| crystal | symmetry | method | r2SCAN+SOC band gap [eV] |
|---|---|---|---|
| BaAg2SnSeO3 | P1 | ML-r2SCAN with spin–orbit coupling | 0.8 |
| C₇H₁₅AlF₃N₃O₃S | P1̄, triclinic | ML-r2SCAN with spin–orbit coupling | 4.7 |
| B₁₁H₁₄FP₃O | P2₁, monoclinic | ML-r2SCAN with spin–orbit coupling | 4.1 |
| TaHSe2 | R3m | ML-r2SCAN with spin–orbit coupling | 1.8 |
| Rb3Bi(NbO4)2 | P-3m1 | ML-r2SCAN with spin–orbit coupling | 3.8 |
| FeAsP | P2₁/c, monoclinic | ML-r2SCAN with spin–orbit coupling | 0.6 |
| Al₄ZnAs₄Te | Cmc2₁, orthorhombic | ML-r2SCAN with spin–orbit coupling | 1.7 |
| PuBiTl₂O₆ | Fm3̄m, cubic | ML-r2SCAN with spin–orbit coupling | 0.7 |